Machine-learning estimates, not calculations

{"compound": "SiC", "system": "As_Si with a neighbouring V_Si [+3], 3C", "method": "surrogate r2SCAN", "migration enthalpy [eV]": 6.78}